These calculated values have been blurred a little, so none is exact.

For Crᵢ diffusion in ZrO₂ (P2₁/c, monoclinic, monoclinic, q = +3, unpaired electrons: 3), we find the approximate HSE06 Em along [1 0 1] to be 2.0 eV.
For the Si-N pair (Si_Hf–Nᵢ) in baddeleyite-type HfO₂, the (1+/1-) transition level below the conduction band at the approximate HSE06 level of theory is 3.00 eV.
Approximate r²SCAN upper limit on E_mig for 3D diffusion for Sᵢ diffusion in SiO₂ (P3₂21, trigonal, α-quartz, q = -2): 0.98 eV.
When a Σ11(332) grain boundary in tungsten with oxygen occupying interstitial position 3 is treated with approximate r2SCAN (Ansatz, on a learned potential's structure, mesh ang: 32), the energy of segregation per defect is about -3.4 eV.
Estimated diffusivity activation energy EA for vacancy-assisted diffusion of substitutional Zn on Ir sites in Ir (Fm3̄m, cubic, fcc) (approximate r²SCAN): about 3.94 eV.
Method: approximate r2SCAN+rVV10 with HSE06 band edges; property: valence band offset of the film with respect to the substrate; structure: tetragonal La₂O₂Te(103) with a zinc-blende BN(110) overlayer; value: -3.22 eV.
This section concerns silver containing dissolved bismuth at 500 kelvin, whose grain-boundary segregation free energy ΔG_seg in approximate r²SCAN is about -0.46 eV.
Modelling Si migration by the interstitial mechanism in GaN (P63mc, wurtzite, charge +4) (remark: In r2SCAN another form that isn't compact lies up to 0.1 eV below the one that the barrier counts from) with approximate HSE06, one finds that the ΔEm for migration in the (0 0 1) plane is 2.06 eV.
The approximate r²SCAN functional places the energy with respect to the main interfacial site when substituting for gallium in the fourth atomic layer of GaAs for Be in place of Al or Ga at the interface of Al0.5Ga0.5As on GaAs(001) (1.56×10¹⁴ per cm²) at about -0.1 eV.
